| compound | symmetry | case | theory | remark | result |
|---|---|---|---|---|---|
| ordered Zr₃In₀.₅Al₀.₅ | Pm3̄ | - | ML-DFT-r2SCAN | - | K0 101 GPa |
| Ga₀.₅₆₂₅In₀.₄₃₇₅As/Ga₀.₃₁₂₅In₀.₆₈₇₅P, strained to InP (001) | - | - | ML-HSE06 with spin–orbit coupling | this method failed a lab check | barrier height for holes going from In₀.₄₃₇₅Ga₀.₅₆₂₅As to In₀.₆₈₇₅Ga₀.₃₁₂₅P 0.33 eV |
| BiO₂(100) on top of BP(110) | - | - | ML-r2SCAN+rVV10 with HSE06 band edges | - | barrier height for holes going from BiO₂ to BP -0.23 eV |
| Zn(0001) bonded to Pt₂Si(101) | - | - | ML-r2SCAN+rVV10 | this method failed a lab check | reversible work per unit area to separate the interface into two free surfaces 2.06 J/m^2 |
| Bi(0001) on Pd2Si(10−11) (Fe2P structure) | - | - | ML-r2SCAN+rVV10 | this method failed a lab check | reversible work per unit area to separate the interface into two free surfaces 1.13 J/m^2 |
| Hg₀.₀₆₂₅Cd₀.₇₅Mg₀.₁₈₇₅Se₀.₃₁₂₅Te₀.₆₈₇₅/Cd₀.₈₁₂₅Zn₀.₁₈₇₅Se, strained to CdSe₀.₈₇₅Te₀.₁₂₅ (001) | - | - | ML-HSE06 with spin–orbit coupling | this method failed a lab check | barrier height for holes going from Hg₀.₀₆₂₅Cd₀.₇₅Mg₀.₁₈₇₅Se₀.₃₁₂₅Te₀.₆₈₇₅ to Zn₀.₁₈₇₅Cd₀.₈₁₂₅Se 0.56 eV |
| Ag₃SbSe₂S₂ | C2 | N_Se defect | ML-DFT-HSE06 | further charges may be stable | E(0/−1) - E_VBM 0.49 eV |
| La3Si on amorphous HfO2 | - | - | ML-DFT-r2SCAN | a learned potential made the glass; this method failed a lab check | eWF 3.26 eV |
| Sn₁₁CaBa₄O₁₆ | Pm | neutral V_O defect, in the oxygen-rich limit | ML-r2SCAN+rVV10 | - | E_f 3.76 eV |
| glassy W₁₅Si₁₁C₅₇H₁₇ (at.%, 3.127 g/cm3) | - | - | ML-r2SCAN+rVV10 | a learned potential made the glass | E_form 0.43 eV per atom |
| Ni(001) bonded to corundum-structured Ga₂O₃(112̄0) | - | - | ML-r2SCAN+rVV10 with HSE06 band edges | - | barrier height ΦBn 0.88 eV |
| GdBiV6O18 | I213 | - | ML-DFT-r2SCAN | - | hole effective mass mh* 8.2 m₀ |
| SnRuLa | C2/m | - | ML-DFT-r2SCAN | - | G-modulus 36.1 GPa |
| Al₂Pt₂PdMnMg₂ | I4mm | - | ML-DFT-r2SCAN | - | free-carrier plasma frequency 5.58 eV |
| NbIn on a ZrO₂ substrate | - | - | ML-DFT-r2SCAN | a learned potential made the glass; this method failed a lab check | eWF 4.04 eV |
| Zn₁₁PdMg | C2/m | - | ML-DFT-r2SCAN | - | K0 94 GPa |